Surrogate-model predictions

Pt3Si(110) (C2/m)/BaAg5(11-21) (P6/mmm) stack by estimated r2SCAN+rVV10 -> work of separation 2.44 J/m²
Cu3Al(100) (Pmmn)/HfSe2(0001) (P-3m1) stack by estimated r2SCAN+rVV10 (remark: this method failed a lab check: work of separation) -> work of separation 0.48 J/m²
LaCd(100) (Pm-3m)/KYS2(10-14) (R-3m) stack by estimated r2SCAN+rVV10 (remark: this method failed a lab check: work of separation) -> work of separation 0.86 J/m²
Nb(110) (Im-3m)/NbIr(100) (P4/mmm) stack by estimated r2SCAN+rVV10 -> work of separation 5.38 J/m²
Fm-3m ThN(100) on Cmc21 K2Se3(010) by estimated r2SCAN+rVV10 (remark: this method failed a lab check: work of separation) -> work of separation 2.6 J/m²
Ti3B4(001) (Immm)/Ca4P2O(001) (I4/mmm) stack by estimated r2SCAN+rVV10 (remark: this method failed a lab check: work of separation) -> work of separation 1.16 J/m²
P63/mcm Y5Ge3(0001) on P-3m1 BaMg2P2(0001) by estimated r2SCAN+rVV10 (remark: this method failed a lab check: work of separation) -> work of separation 1.66 J/m²
P-31m Ta2N(0001) on Pm-3m TiIr3(100) by estimated r2SCAN+rVV10 -> work of separation 7.18 J/m²
SrTl(110) (Pm-3m)/Sb2Se3(100) (Pnma) stack by estimated r2SCAN+rVV10 (remark: this method failed a lab check: work of separation) -> work of separation 1.09 J/m²
V3Ge(111) (Pm-3n)/MgPSe3(0001) (R-3) stack by estimated r2SCAN+rVV10 (remark: this method failed a lab check: work of separation) -> work of separation 3.05 J/m²
NaCl(100) (Fm-3m)/ZnS(100) (F-43m) stack by estimated r2SCAN+rVV10 -> work of separation 0.5 J/m²
Mo(110) (Im-3m)/Dy(10-11) (P63/mmc) stack by estimated r2SCAN+rVV10 -> work of separation 3.36 J/m²
TaN(10-10) (P-6m2)/InP(111)A (F-43m) stack by estimated r2SCAN+rVV10 (remark: this method failed a lab check: work of separation) -> work of separation 0.55 J/m²
Pm-3m LaZn(100) on Pnma LaFeO3(100) by estimated r2SCAN+rVV10 (remark: this method failed a lab check: work of separation) -> work of separation 2.18 J/m²
Nb4O5(100) (P42/nmc)/NiTe2(0001) (P-3m1) stack by estimated r2SCAN+rVV10 -> work of separation 2.02 J/m²
P-6m2 ZrTe(10-10) on P42/mnm RuO2(100) by estimated r2SCAN+rVV10 -> work of separation 0.44 J/m²
MoP(0001) (P-6m2)/LaBO3(011) (Pnma) stack by estimated r2SCAN+rVV10 (remark: this method failed a lab check: work of separation) -> work of separation 1.49 J/m²
WB2(0001) (P63/mmc)/CrO2(101) (P42/mnm) stack by estimated r2SCAN+rVV10 -> work of separation 4.2 J/m²
P63/mmc TiSe(10-10) on Cmmm CdUO4(010) by estimated r2SCAN+rVV10 (remark: this method failed a lab check: work of separation) -> work of separation 1.53 J/m²
Ni2Ge(100) (Pnma)/Co2MnSi(111) (Fm-3m) stack by estimated r2SCAN+rVV10 -> work of separation 4.31 J/m²
Cmcm Ta3N5(110) on P2/c YTaO4(001) by estimated r2SCAN+rVV10 -> work of separation 1.48 J/m²
ZrSi(010) (Cmcm)/Ta(110) (Im-3m) stack by estimated r2SCAN+rVV10 -> work of separation 4.73 J/m²
Nb5Ge3(110) (I4/mcm)/Co(100) (Fm-3m) stack by estimated r2SCAN+rVV10 -> work of separation 4.58 J/m²
CdSe(100) (F-43m)/MgF2(100) (P42/mnm) stack by estimated r2SCAN+rVV10 -> work of separation 0.27 J/m²
Pt(001) on YAlO3(100) (orthorhombic perovskite structure) by estimated r2SCAN+rVV10 (remark: this method failed a lab check: a work of adhesion's change between two substrates) -> work of separation 1.58 J/m²
MoSi2(001) (I4/mmm)/Ca4As2O(001) (I4/mmm) stack by estimated r2SCAN+rVV10 (remark: this method failed a lab check: work of separation) -> work of separation 1.19 J/m²
ZrTe3(001) (P21/m)/ZrSi2(021) (Cmcm) stack by estimated r2SCAN+rVV10 -> work of separation 0.64 J/m²
Ir(111) in contact with AlF3(01−12) by estimated r2SCAN+rVV10 (remark: this method failed a lab check: a work of adhesion's change between two substrates) -> work of separation 0.35 J/m²
YbIn(110) (Pm-3m)/HgCdTe2(112) (P-4m2) [zincblende (110)] stack by estimated r2SCAN+rVV10 (remark: this method failed a lab check: work of separation) -> work of separation 1.3 J/m²
P63mc MoN(10-10) on Pm-3m ThTe(110) by estimated r2SCAN+rVV10 -> work of separation 2.99 J/m²
HfGeTe4(010) (Cmc21)/BaTiO3(110) (P4mm) stack by estimated r2SCAN+rVV10 -> work of separation 0.4 J/m²
As2Te3(001) (C2/m)/Sr2SnS4(010) (Ama2) stack by estimated r2SCAN+rVV10 -> work of separation 0.38 J/m²